Estimates for ideal, clean interfaces

F-43m InAs(110) on C2/m BiS2(10-1)
functional: ML-r2SCAN+rVV10
work of interfacial separation: 0.6 J/m^2

I4/mmm WSi2(110) on Fd-3m LuIr2(100)
functional: ML-r2SCAN+rVV10
work of interfacial separation: 3.9 J/m^2

SrCaSi (101) (Pnma)/LaCuOS (101) (P4/nmm)
functional: ML-r2SCAN+rVV10
work of interfacial separation: 1.2 J/m^2

Fd-3m YRh2(100) on P-6m2 MoC(10-11)
functional: ML-r2SCAN+rVV10
work of interfacial separation: 3.6 J/m^2

MoC (101̄0) (P6̄m2)/Ni₃N (112̄1) (P6₃22)
functional: ML-r2SCAN+rVV10
work of interfacial separation: 4.3 J/m^2

Pnnm CuSe2(001) on P63/mmc Ti2GaC(0001)
functional: ML-r2SCAN+rVV10
work of interfacial separation: 4.2 J/m^2

Pt₂Si (112) (I4/mmm)/InVO₄ (001) (Cmcm)
functional: ML-r2SCAN+rVV10
remark: this method failed a lab check: work of separation
work of interfacial separation: 1.9 J/m^2

Cu₃Sn (001) (Pmmn)/Ba₂ZrO₄ (001) (I4/mmm)
functional: ML-r2SCAN+rVV10
remark: this method failed a lab check: work of separation
work of interfacial separation: 1 J/m^2

Pm-3m Cu3Au(111) on P-6m2 ZrTe(10-10)
functional: ML-r2SCAN+rVV10
work of interfacial separation: 1.1 J/m^2

NiAl (110) (Pm3̄m)/BaNb₄O₆ (001) (P4/mmm)
functional: ML-r2SCAN+rVV10
work of interfacial separation: 1.6 J/m^2

Pm-3m BaSnO3(100) on Fm-3m LiBr(100)
functional: ML-r2SCAN+rVV10
work of interfacial separation: 0.9 J/m^2

P63/mmc Hf(0001) on I4/mmm NbPd3(112)
functional: ML-r2SCAN+rVV10
work of interfacial separation: 4.4 J/m^2

TiAl (110) (P4/mmm)/SrTiO₃ (100) (Pm3̄m)
functional: ML-r2SCAN+rVV10
remark: this method failed a lab check: work of separation
work of interfacial separation: 2.4 J/m^2

MnBi (101̄0) (P6₃/mmc)/VB₂ (101̄1) (P6/mmm)
functional: ML-r2SCAN+rVV10
work of interfacial separation: 1.6 J/m^2

Cu₁₅Si₄ (100) (I4̄3d)/CoSi (100) (P2₁3)
functional: ML-r2SCAN+rVV10
work of interfacial separation: 2.9 J/m^2

P-3m1 Ho2O2Se(0001) on P-3m1 BaMg2As2(0001)
functional: ML-r2SCAN+rVV10
work of interfacial separation: 0.9 J/m^2

PtAl (110) (P2₁3)/CuInS₂ (101) (I4̄2d)
functional: ML-r2SCAN+rVV10
remark: this method failed a lab check: work of separation
work of interfacial separation: 1.6 J/m^2

LaNbO₄ (110) (C2/c)/AlN (0001)A (P6₃mc)
functional: ML-r2SCAN+rVV10
work of interfacial separation: 1.9 J/m^2

HgPo (100) (Fm3̄m)/Ba₃In₂O₆ (001) (I4/mmm)
functional: ML-r2SCAN+rVV10
remark: this method failed a lab check: work of separation
work of interfacial separation: 0.6 J/m^2

Fd-3m LaRu2(100) on Pnma Cr3C2(001)
functional: ML-r2SCAN+rVV10
work of interfacial separation: 4 J/m^2

Pd₃S (110) (Cmcm)/NdCd (110) (Pm3̄m)
functional: ML-r2SCAN+rVV10
work of interfacial separation: 3.4 J/m^2

IrO₂ (110) (P4₂/mnm)/TlI (010) (Cmcm)
functional: ML-r2SCAN+rVV10
remark: this method failed a lab check: work of separation
work of interfacial separation: 1 J/m^2

LiZn (100) (Fd3̄m)/Nb (110) (Im3̄m)
functional: ML-r2SCAN+rVV10
work of interfacial separation: 2.3 J/m^2

P63/mmc C(0001) on Pm-3m MgAg(111)
functional: ML-r2SCAN+rVV10
work of interfacial separation: 0.7 J/m^2

Pm-3m Pd3Sn(100) on P6422 TaSi2(0001)
functional: ML-r2SCAN+rVV10
work of interfacial separation: 4.3 J/m^2

Co (100) (Fm3̄m)/ZrRu (100) (Pm3̄m)
functional: ML-r2SCAN+rVV10
work of interfacial separation: 4.3 J/m^2

Pb (001) on top of CaO (001)
functional: ML-r2SCAN+rVV10
remark: this method failed a lab check: a work of adhesion's change between two substrates
work of separation (WoS): 0.4 J/m^2

Rh (001) on top of SnO₂ (100)
functional: ML-r2SCAN+rVV10
remark: this method failed a lab check: a work of adhesion's change between two substrates
work of separation (WoS): 2.1 J/m^2

RbNdO₂ (101̄4) (R3̄m)/Ca₂Si (001) (Pnma)
functional: ML-r2SCAN+rVV10
work of interfacial separation: 0.7 J/m^2

P6/mmm LaCu2(0001) on Fm-3m CoSi2(111)
functional: ML-r2SCAN+rVV10
work of interfacial separation: 3 J/m^2

Ni₃Se₂ (101̄1) (R32)/Ti (0001) (P6₃/mmc)
functional: ML-r2SCAN+rVV10
work of interfacial separation: 3.4 J/m^2

P63mc Ru7B3(10-10) on Pnma TlF3(101)
functional: ML-r2SCAN+rVV10
remark: this method failed a lab check: work of separation
work of interfacial separation: 2.6 J/m^2